PdTe2/single-layer SnS2 junction by ML-r2SCAN+rVV10 with HSE06 band edges (remark: this method failed a lab check) -> electron barrier 0.26 eV
monolayer α-In2Se3 (tetrahedral In down) on Ni(100) by ML-r2SCAN+rVV10 with HSE06 band edges (remark: this method failed a lab check) -> electron barrier 0.23 eV